Estimates from a network trained on simulations (not simulated directly):

Within ML-DFT (r2SCAN), ScRu₂Zn (Fm3̄m) is found to have an elastic constant C12 of 145 GPa.
Within ML-DFT (r2SCAN), CaMg5Ga6Pt2Rh2 (Immm) is found to have an elastic constant C12 of 63 GPa.
Sr₂Au₅Zn₅ (Amm2) was studied in ML-DFT (r2SCAN), where its elastic constant C12 equals 63 GPa.
Ca3O3S (R-3) was studied in ML-DFT (r2SCAN), where its elastic constant C12 equals 55 GPa.
Within ML-DFT (r2SCAN), Mn6Ag3Rh2Se13 (P-42m) is found to have an elastic constant C12 of 40 GPa.
Within ML-DFT (r2SCAN), ZrPd₂Ir (P4/mmm) is found to have an elastic constant C12 of 173 GPa.
LaAlInNi₂ (Pm) was studied in ML-DFT (r2SCAN), where its elastic constant C12 equals 68 GPa.
Within ML-DFT (r2SCAN), Mg₂Ir₂Ga₃ (C2/m) is found to have an elastic constant C12 of 77 GPa.
Within ML-r²SCAN+rVV10 and r²SCAN, CsGaBr₄ (P2₁2₁2₁) is found to have an elastic constant C12 of 6 GPa.
Within ML-DFT (r2SCAN), YIr₂Ga₅ (Immm) is found to have an elastic constant C12 of 97 GPa.
Within ML-DFT (r2SCAN), K3Zn4Cd2As5 (Pnma) is found to have an elastic constant C12 of 26 GPa.
Within ML-r²SCAN+rVV10, Sr₃Ca₃As₂P₄ (P6̄2m) is found to have an elastic constant C12 of 34 GPa.
Ba₄Mg₃Ag₁₂ (I4̄m2) was studied in ML-DFT (r2SCAN), where its elastic constant C12 equals 33 GPa.
Ca6HfBeTe5Se2 (Pmn21) was studied in ML-r²SCAN+rVV10, where its elastic constant C12 equals 26 GPa.
MgHfTiZn (P4mm) was studied in ML-DFT (r2SCAN), where its elastic constant C12 equals 31 GPa.
Within ML-DFT (r2SCAN), IrPt3Pd2 (P4/mmm) is found to have an elastic constant C12 of 181 GPa.
Within ML-r²SCAN+rVV10, MnSc₂Ge₆ (P1̄) is found to have an elastic constant C12 of 51 GPa.
Ce₄Fe₇CoGe₈ (P4/mmm) was studied in ML-DFT (r2SCAN), where its elastic constant C12 equals 60 GPa.
Cr₄GeC₂As (P6̄m2) was studied in ML-DFT (r2SCAN), where its elastic constant C12 equals 85 GPa.
Within ML-DFT (r2SCAN), Gd₆GaAs₂S₃ (C2/m) is found to have an elastic constant C12 of 33 GPa.
Within ML-DFT (r2SCAN), Ge₆Pd₂Ru₁₀Au (R32) is found to have an elastic constant C12 of 180 GPa.
CsC₂Br₇S₆ (P1̄) was studied in ML-DFT (r2SCAN), where its elastic constant C12 equals 5 GPa.
Y₄CuTeS₂ (P2/m) was studied in ML-r²SCAN+rVV10, where its elastic constant C12 equals 46 GPa.
Within ML-r²SCAN+rVV10, C₁₂H₁₄N₂Sb₆ (Cm) is found to have an elastic constant C12 of 10 GPa.
Ca₅Nd₆Be₁₀ (C2/c) was studied in ML-DFT (r2SCAN), where its elastic constant C12 equals 21 GPa.
Within ML-r²SCAN+rVV10, N8H5FO4 (P21/m) is found to have an elastic constant C12 of 14 GPa.
Within ML-DFT (r2SCAN), Cr3CoAs4 (Pm) is found to have an elastic constant C12 of 50 GPa.
Zn₈CrCu₈Au (I4/mmm) was studied in ML-DFT (r2SCAN), where its elastic constant C12 equals 80 GPa.
Sr₂PtRuO₆ (C2/m) was studied in ML-DFT (r2SCAN), where its elastic constant C12 equals 79 GPa.
Within ML-DFT (r2SCAN), Pt₂Zn₃ (P2/m) is found to have an elastic constant C12 of 131 GPa.
Within ML-DFT (r2SCAN), NbMo₂Al (Ama2) is found to have an elastic constant C12 of 123 GPa.
Within ML-DFT (r2SCAN), LaScAl8Cu28 (Cmmm) is found to have an elastic constant C12 of 103 GPa.